Estimates from a network trained on simulations for real and hypothetical materials.

[ML-DFT (r2SCAN)] Zr2Sb in #189: interband part of Im ε(ω) at a photon energy of 3 eV = 12
[ML-DFT (r2SCAN)] amorphous Bi37Zr63 (remark: a learned potential made the glass): average bond length = 3.11 angstrom
[ML-DFT (r2SCAN)] Ba4Sr3LaNbO11 in #14, neutral niobium monovacancy, Nb-rich: total moment difference (final − initial) = 1.1 μ_B
[ML-DFT (r2SCAN)] Cu6InSn in #187: average imaginary part of the interband relative permittivity (800–2500 nm) = 16
[ML-DFT (r2SCAN)] Y3In3PtIrCu in #174: single-crystal elastic constant C44 = 60 GPa
[ML-r2SCAN+U] Y12BiTa3O28 in #3: cell volume per atom = 13 A^3/atom
[ML-DFT (r2SCAN)] Ca3Y3Mn3In2Ga15 in Cmm2: Young's modulus = 111 GPa
[ML-r2SCAN+rVV10 with HSE06 band edges] tetragonal MgF2(110) covered by rhombohedral CdCN2(01-12): conduction band step from MgF2 to CdCN2 = -1.4 eV